Machine-learning estimates, not calculations

ZnGa2O4 (110) (Fd-3m)/PtAs2 (110) (Pa-3); ML-r²SCAN+rVV10; work of separation: 1.44 J/m²
TlI (001) (Cmcm)/Na2HgO2 (110) (I4/mmm); ML-r²SCAN+rVV10; work of separation: 0.5 J/m²
AuZn (110) (Pm-3m)/HgCdTe2 (100) (P-4m2) [zincblende (110)]; ML-r²SCAN+rVV10 (remark: this method failed a lab check: work of separation); work of separation: 1 J/m²
Pbcn W2C(101) on Cmcm CaAg(010); ML-r²SCAN+rVV10; work of separation: 2.66 J/m²
MnO2 (100) (P4_2/mnm)/DyNiSb (100) (F-43m); ML-r²SCAN+rVV10; work of separation: 2.56 J/m²
NdB6 (111) (Pm-3m)/ZrTe2 (0001) (P-3m1); ML-r²SCAN+rVV10; work of separation: 0.46 J/m²
NiSi (111) (Pnma)/TbMg (100) (Pm-3m); ML-r²SCAN+rVV10; work of separation: 3.5 J/m²
Mo5Si3 (101) (I4/mcm)/Hf2Ge (112) (I4/mcm); ML-r²SCAN+rVV10; work of separation: 4.25 J/m²
Mo (110) (Im-3m)/Ru5Si3 (010) (Pbam); ML-r²SCAN+rVV10; work of separation: 4.93 J/m²
TiB2 (10-11) (P6/mmm)/Rh (111) (Fm-3m); ML-r²SCAN+rVV10; work of separation: 4.72 J/m²
Mg (0001) coating on rutile-type IrO2 (101); ML-r²SCAN+rVV10 (remark: this method has passed no lab check, and failed one on pairs that react); work of separation: 4.02 J/m²
BaPd (111) (Cmcm)/Ni2Si (001) (Pnma); ML-r²SCAN+rVV10; work of separation: 2.31 J/m²
Al4CO4 (010) (Cmc2_1)/LuPO4 (110) (I4_1/amd); ML-r²SCAN+rVV10; work of separation: 1.26 J/m²
Be (0001) coating on WC-terminated ζ-Fe2N-type W2C (110); ML-r²SCAN+rVV10 (remark: this method has passed no lab check, and failed one on pairs that react); work of separation: 3.75 J/m²
Fm-3m Ag(110) on P4/mmm TaRu(110); ML-r²SCAN+rVV10; work of separation: 2.81 J/m²
CaMg2As2 (0001) (P-3m1)/MgCl2 (0001) (P-3m1); ML-r²SCAN+rVV10; work of separation: 0.24 J/m²